These calculated values have been blurred a little, so none is exact

[approximate HSE06 hybrid DFT] ferroelectric orthorhombic hafnium dioxide, complex formed by magnesium incorporated on the hafnium sublattice and hydrogen in an interstitial position (remark: the host may rearrange around Mg_Hf–H_i(+2); a lower state of Mg_Hf–H_i(+2) may be missing; the host may rearrange around Mg_Hf–H_i(+1)): (2+/+) thermodynamic transition level above the valence band edge = 0.13 eV
[approximate HSE06 hybrid DFT] wurtzite BeO [P63mc], Li on Be's site next to a vacancy of Be (remark: Li_Be–v_Be can rearrange into a lower defect): (0/-) thermodynamic transition level above the valence band edge = 1.67 eV
[approximate HSE06 hybrid DFT] beta-trisilicon tetranitride [P63/m], complex formed by aluminum incorporated on the silicon sublattice and a nitrogen vacancy (remark: at or just beyond a band edge in HSE06): (2-/3-) thermodynamic transition level above the valence band edge = 5.51 eV
[approximate HSE06 hybrid DFT] 4H-SiC [P63mc], S on C's site next to S on C's site: (2+/+) thermodynamic transition level above the valence band edge = 2.43 eV
[approximate HSE06 hybrid DFT] alpha-Al2O3 [R-3c], Y on Al's site next to a vacancy of Al (remark: Y_Al–v_Al(+1) can rearrange into a lower defect; the host may rearrange around Y_Al–v_Al(+1); Y_Al–v_Al can rearrange into a lower defect): (+/0) thermodynamic transition level above the valence band edge = 1.31 eV
[approximate HSE06 hybrid DFT] wurtzite gallium mononitride, complex formed by a nitrogen interstitial and a nitrogen interstitial: (+/0) thermodynamic transition level above the valence band edge = 2.78 eV
[approximate HSE06 hybrid DFT] CaF2 [Fm-3m], Na on Ca's site next to interstitial F: (+/0) thermodynamic transition level above the valence band edge = 0.49 eV
[approximate HSE06 hybrid DFT] cuprite dicopper oxide, complex formed by nitrogen incorporated on the oxygen sublattice and an oxygen vacancy: (0/-) thermodynamic transition level above the valence band edge = 0 eV
[approximate HSE06 hybrid DFT] indium gallium zinc oxide (InGaZnO4) [P2/m], complex formed by a gallium vacancy and hydrogen in an interstitial position, an ordered alloy (remark: the host may rearrange around v_Ga–H_i(+1)): (+/2-) thermodynamic transition level above the valence band edge = 1.43 eV
[approximate HSE06 hybrid DFT] zinc-blende ZnSe [F-43m], complex formed by chlorine incorporated on the selenium sublattice and a selenium vacancy (remark: the host may rearrange around Cl_Se–v_Se(+1); the host may rearrange around Cl_Se–v_Se(-1)): (+/-) thermodynamic transition level above the valence band edge = 2.18 eV
[approximate HSE06 hybrid DFT] alpha-germanium, complex formed by a substitutional arsenic dopant and a substitutional carbon dopant: (+/0) thermodynamic transition level above the valence band edge = 0.5 eV
[approximate HSE06 hybrid DFT] monoclinic zirconium oxide [P21/c], complex formed by germanium incorporated on the zirconium sublattice and germanium incorporated on the zirconium sublattice: (0/2-) thermodynamic transition level above the valence band edge = 4.03 eV